{"formula": "CaHgTe2", "sg": "R-3m", "xc": "ML-r2SCAN+rVV10", "remark": "without LO-TO splitting", "top optical phonon [cm⁻¹]": 225}
{"formula": "MgAl2GeP4", "sg": "I-4", "case": "(100) face, from the bulk band edges", "xc": "ML-HSE06 hybrid DFT", "ionization potential [eV]": 6.01}
{"formula": "NiTe2–1L-HfS2 interface", "xc": "ML-r2SCAN+rVV10", "unrelaxed work of separation [J/m²]": 0.28}
{"formula": "Al2Mo3O12", "sg": "Pbcn", "case": "N on O's site", "xc": "ML-HSE06 hybrid DFT", "remark": "further charges may be stable", "transition level above valence band (+1/0) [eV]": 1.25}
{"formula": "ScPt3 (110)/cubic ZnS (100) stack, coincidence cell 2", "xc": "ML-r2SCAN+rVV10", "remark": "this method failed a lab check", "work of separation [J/m²]": 2.27}
{"formula": "Cs2SrMgI6", "sg": "R3", "case": "(01-15) face", "xc": "ML-r2SCAN+rVV10", "surface energy [J/m²]": 0.23}
{"formula": "KRhGeSeS3", "sg": "R-3", "case": "F on K's site, in the growth that favours it most", "xc": "ML-r2SCAN+rVV10 with HSE06 band edges", "remark": "further charges may be stable", "formation energy with Fermi level in mid gap [eV]": 1.45}
{"formula": "TiN(001) on LaInO3(001) (orthorhombic perovskite structure)", "xc": "ML-r2SCAN+rVV10", "remark": "this method failed a lab check", "work of separation [J/m²]": 1.87}
{"formula": "SixHf1−xO2 (x = 0.9)/SiGe3 gate stack", "xc": "ML-r2SCAN with hybrid band edges", "remark": "a learned potential made the glass; this method failed a lab check", "electron barrier [eV]": 3.89}
{"formula": "Ag2TiI6O18", "sg": "R-3", "case": "(10-11) face, from the bulk band edges", "xc": "ML-r2SCAN meta-GGA", "ionization potential [eV]": 6.41}
{"formula": "BaY4In17Cu2Rh2", "sg": "P-6", "xc": "ML-r2SCAN meta-GGA", "plasma frequency [eV]": 3.23}
{"formula": "melt-quenched amorphous Al14.4La8.6P7.2Hf5.8O64", "xc": "ML-r2SCAN meta-GGA", "remark": "a learned potential made the glass", "static dielectric constant": 12.3}
{"formula": "YTmCu3Ni3", "sg": "Pmm2", "case": "(001) surface", "xc": "ML-r2SCAN meta-GGA", "work function [eV]": 3.69}
{"formula": "CsNdGeS4", "sg": "P212121", "xc": "ML-HSE06 hybrid DFT", "remark": "4f levels left out", "estimated band gap [eV]": 3.50}
{"formula": "Re8Ag9As15Se18", "sg": "P1", "case": "I_Se", "xc": "ML-r2SCAN with HSE06 band edges", "remark": "further charges may be stable", "transition level above valence band (+1/0) [eV]": 0.80}
{"formula": "La9Au7O16Se8", "sg": "Amm2", "case": "(213) surface", "xc": "ML-r2SCAN meta-GGA", "surface energy [J/m²]": 0.75}